According to ML-r²SCAN+rVV10, amorphous Zn46Ga33Al21 oxide (remark: a learned potential made the glass) has a Young's modulus (Y) of 102 GPa.
According to ML-r²SCAN+rVV10, a-Al2O3-SiO2-CaO (molar ratio 44.9:36.2:18.8) (remark: a learned potential made the glass) has a Young's modulus (Y) of 106 GPa.
At the ML-r²SCAN+rVV10 level, amorphous SnO2-doped WO3 (13 mol% SnO2) (remark: a learned potential made the glass) shows a Young's modulus (Y) of 41.4 GPa.
At the ML-r²SCAN+rVV10 level, a-SiO2-K2O-MgO (molar ratio 58.5:17:24.6) (remark: a learned potential made the glass) shows a Young's modulus (Y) of 50.0 GPa.
At the ML-r2SCAN meta-GGA level, amorphous W53Fe34Ti8C5 alloy (remark: a learned potential made the glass; the modulus is about 15% above a fully relaxed glass's) shows a Young's modulus (Y) of 182 GPa.
At the ML-r²SCAN+rVV10 level, amorphous H35Si17N31B17 at 2.153 g/cm³ (remark: a learned potential made the glass) shows a Young's modulus (Y) of 111 GPa.
According to ML-r²SCAN+rVV10, a-Sc2O3-SiO2-Nb2O5 (molar ratio 54.5:37.4:8.1) (remark: a learned potential made the glass) has a Young's modulus (Y) of 113 GPa.
According to ML-r²SCAN+rVV10, a-B2O3-La2O3-SiO2 (molar ratio 59.3:17.7:23) (remark: a learned potential made the glass) has a Young's modulus (Y) of 55 GPa.
At the ML-r²SCAN+rVV10 level, amorphous Ga2O3/In2O3-doped ZnO (14.2 mol% Ga2O3 and 9.3 mol% In2O3) (remark: a learned potential made the glass) shows a Young's modulus (Y) of 96 GPa.
At the ML-r²SCAN+rVV10 level, amorphous B68Ca32 oxide (remark: a learned potential made the glass) shows a Young's modulus (Y) of 60 GPa.
According to ML-r²SCAN+rVV10, a-Te70Sb16Ga14 (remark: a learned potential made the glass) has a Young's modulus (Y) of 22.2 GPa.
According to ML-r2SCAN meta-GGA, amorphous Co61B21Zr18 alloy (remark: a learned potential made the glass; the modulus is about 15% above a fully relaxed glass's) has a Young's modulus (Y) of 161 GPa.
At the ML-r²SCAN+rVV10 level, a-La2O3-Al2O3 (47 mol% Al2O3, balance La2O3) (remark: a learned potential made the glass) shows a Young's modulus (Y) of 91 GPa.
At the ML-r2SCAN meta-GGA level, a-Zr51N41Ni8 (remark: a learned potential made the glass; the modulus is about 15% above a fully relaxed glass's) shows a Young's modulus (Y) of 170 GPa.
At the ML-r²SCAN+rVV10 level, amorphous Si88Ca12 oxynitride with 18% N (remark: a learned potential made the glass) shows a Young's modulus (Y) of 89 GPa.
At the ML-r²SCAN+rVV10 level, a-Hf0.57La0.43O1.21N0.38 (remark: a learned potential made the glass) shows a Young's modulus (Y) of 109 GPa.
At the ML-r²SCAN+rVV10 level, a-Te67Ag23Si10 (remark: a learned potential made the glass) shows a Young's modulus (Y) of 29.9 GPa.
At the ML-r²SCAN+rVV10 level, amorphous Al72Y15Ca13 oxynitride with 15% N (remark: a learned potential made the glass) shows a Young's modulus (Y) of 131 GPa.
According to ML-r²SCAN+rVV10, a-HfO2-ZrO2-SiO2 (16 mol% ZrO2 and 12 mol% SiO2, balance HfO2) (remark: a learned potential made the glass) has a Young's modulus (Y) of 138 GPa.
At the ML-r²SCAN+rVV10 level, a-LaO1.27N0.16 (remark: a learned potential made the glass) shows a Young's modulus (Y) of 72 GPa.
At the ML-r²SCAN+rVV10 level, a-Al2O3-La2O3-SiO2 (molar ratio 57.9:17.5:24.6) (remark: a learned potential made the glass) shows a Young's modulus (Y) of 109 GPa.
According to ML-r²SCAN+rVV10, a-Si0.57B0.43O0.84N0.63 (remark: a learned potential made the glass) has a Young's modulus (Y) of 102 GPa.
According to ML-r²SCAN+rVV10, a-ZrO2-BaO-HfO2 (molar ratio 65:19:16) (remark: a learned potential made the glass) has a Young's modulus (Y) of 106 GPa.
At the ML-r2SCAN meta-GGA level, amorphous Co62Nb13Y13Fe12 alloy (remark: a learned potential made the glass; the modulus is about 15% above a fully relaxed glass's) shows a Young's modulus (Y) of 112 GPa.